Values estimated by a neural network:

[ML-HSE06] Rb₂PtPo₂ [Immm], v_Po center (remark: further charges may be stable): (1-/0) CTL above the VBM = 1.11 eV
[ML-r2SCAN+rVV10] SrThAs₂ [R3̄m]: effective mass of electrons = 0.31 m_0
[ML-r2SCAN+rVV10] amorphous SiBCaNaOx (Si:B:Ca:Na = 56:20:12:12) (remark: a learned potential made the glass): energy of formation ΔEf = -2.89 eV per atom
[ML-r2SCAN] Hf5TiC6 [C2/m]: electron-phonon resistivity at 300 K = 14.9 μΩ·cm
[ML-r2SCAN] Ta₂Se/3C-SiC (110) stack: interfacial energy γ = 1.73 J/m²
[ML-RPBE] (112̄)-oriented Pd₁₃Ge₂ surface [P1̄]: CO adsorption energy (RPBE) = -1.62 eV
[ML-HSE06 + spin-orbit coupling] CdTe/Zn₀.₁₈₇₅Cd₀.₄₃₇₅Mg₀.₃₇₅Te interface, coherently strained to (110)-oriented CdTe (remark: this method failed a lab check): hole barrier from the first layer into the second layer = 0.20 eV
[ML-r2SCAN+rVV10 with HSE06 band edges] Ir (111)/rock salt-type NaCl (001) interface: Schottky barrier to the conduction band = 3.63 eV
[an ML model of a dielectric-dependent hybrid + spin-orbit coupling] β-Al₀.₇₅In₀.₅Ga₀.₇₅O₃/β-(Al₀.₇₅In₀.₂₅)₂O₃ interface, coherently strained to (001)-oriented β-AlGaO₃ (remark: this method failed a lab check): hole barrier from the first layer into the second layer = 0.38 eV
[ML-r2SCAN+rVV10] rhombohedral KSmS₂ (0001) deposited on cubic ZrOS (100) (remark: this method failed a lab check): work of interfacial separation = 0.73 J/m²
[ML-r2SCAN with HSE06 band edges] LiB₁₃C₂ [Imma], v_Li center, in the growth limit that most favours this defect (remark: further charges may be stable): midgap formation energy = -0.51 eV
[ML-HSE06] (001)-oriented Ca₂HgZn₂Se₅ surface [I4̄m2], from the bulk band edges: IP = 6.05 eV
[ML-r2SCAN+rVV10] KOH·H₂O [C2/m] (remark: without LO-TO splitting): highest Γ-point phonon frequency = 3718 cm-1
[ML-r2SCAN] Zr2MoO4(SbO4)2 [Pbcn]: r2SCAN high-frequency relative permittivity = 3.30
[ML-HSE06 + spin-orbit coupling] AlGaSb (Al fraction 0.4375)/HgZnTe (Hg fraction 0.3125) interface, coherently strained to (001)-oriented InAs (remark: this method failed a lab check): electron barrier from the first layer into the second layer = -0.32 eV
[ML-r2SCAN] Ca₃Al₂S₆ [Pnma]: effective mass of electrons = 0.85 m_0
[ML-r2SCAN] GaN [F4̄3m], neutral v_N center, N-rich regime: E_form = 4.01 eV
[ML-r2SCAN] Ca₉Zn₃Bi₂PdO₁₆ [P1̄]: r2SCAN high-frequency relative permittivity = 4.64
[ML-r2SCAN] Ra₃Rh₄Ga₁₆ [I4/mmm]: predicted bandgap energy = 0.00 eV
[ML-r2SCAN] (101̄1)-oriented TiN surface [P6̄2m]: specific surface energy = 2.18 J/m²
[an ML model of a dielectric-dependent hybrid + spin-orbit coupling] Sr₀.₅Ca₀.₅SnO₃/KTaO₃ interface, coherently strained to (001)-oriented NaTaO₃ (remark: this method failed a lab check): hole barrier from the first layer into the second layer = -0.37 eV
[ML-r2SCAN on a learned potential's paths] TiFe₅Al₂ [P4/mmm], v_Al migration, path: the easiest: barrier height for migration = 1.10 eV
[ML-r2SCAN] LaAgAu [P-6m2]: ħω_p = 4.80 eV
[ML-r2SCAN+rVV10 with HSE06 band edges] film of orthorhombic HfSi (210) on orthorhombic InPO₄ (011) (remark: this method failed a lab check): Schottky barrier to the conduction band = 1.19 eV